Formula & Theory & Remark & Electron barrier [eV] \\
\hline
V3Rh contact on SiGe(110) & ML-r²SCAN with HSE06 band edges & this method failed a lab check & 0.7 \\
divanadium carbide contact on silicon(110) & ML-r²SCAN with HSE06 band edges & this method failed a lab check & 0.5 \\
nickel monoboride contact on silicon(001) & ML-r²SCAN with HSE06 band edges & this method failed a lab check & 0.5 \\
CoGa3 contact on zinc oxide (10-10) & ML-r²SCAN with HSE06 band edges & this method failed a lab check & -0.1 \\
Hf2Ga3 contact on InGaP2(001) & ML-r²SCAN with HSE06 band edges & this method failed a lab check & 0.8 \\
TaMoN contact on InAlAs2(001) & ML-r²SCAN with HSE06 band edges & this method failed a lab check & 0.6 \\
tungsten disilicide contact on cadmium telluride (001) & ML-r²SCAN with HSE06 band edges & this method failed a lab check & 0.4 \\
HfOs on Ge(110) & ML-r²SCAN with HSE06 band edges & this method failed a lab check & 0.4 \\